All values below are estimates from a machine-learned model of what the named method would give, not calculations or measurements. Some random noise has been added.

Using ML-estimated HSE06, we find that the binding energy (separated minus paired, all defects neutral) for the C_O substitutional defect adjacent to substitutional Li on the Ga site in Ga2O3 is 2.1 eV.
With exchange and correlation described by ML-estimated r2SCAN, the interfacial dopant segregation energy for one Sb atom in place of a host Si atom sitting between the Sc5Si3 film and the SiGe(001) surface (remark: an idealized interface) is about -1.3 eV.
Entry for the Nb interstitial at the boundary between Si(111) and a film of Lu3Si5 (remark: an idealized interface): ML-estimated r2SCAN interface segregation energy = about -0.80 eV.
ML-estimated r2SCAN predicts the segregation energy (dopant energy at the best interface site minus that inside the semiconductor) for the Nb3Sn/Si(110) heterointerface hosting one H atom in an interstitial position (remark: an idealized interface) to be -1.57 eV.
If ML-estimated r2SCAN is used for one P atom in place of a host Si atom in the interfacial region of amorphous CaO/Si(001) (remark: an idealized interface; a learned potential made the glass), the resulting dopant segregation energy (positive if the dopant prefers the semiconductor interior to every interface site) is about -0.1 eV.
The neutral complex binding energy that ML-estimated HSE06 assigns to the nearest-neighbour configuration of substitutional La on the Ga site and an extra Fe atom between lattice sites in GaSb is 1.3 eV.
With exchange and correlation described by ML-estimated HSE06, the neutral-pair binding energy for the centre in Y2O3 (Ia-3) resulting from the capture of interstitial Al by a vacant O site is 2.0 eV.
For the neutral-interstitial binding energy for a single vanadium interstitial held at a complex of one vacancy and one As on adjoining lattice sites in silicon, the ML-estimated HSE06 value is 3.0 eV.
This section concerns a single Zr interstitial and a single Au atom replacing In side by side in In2O3 (remark: all defects neutral), whose defect-pair binding energy in ML-estimated HSE06 is 4.3 eV.
The entry for the nearest-neighbour pair of the Cd-on-Ga substitution and substitutional Al on the Ga site in GaAs records the ML-estimated HSE06 pair binding energy (energy of the isolated neutral defects minus that of the neutral pair) as 0.1 eV.
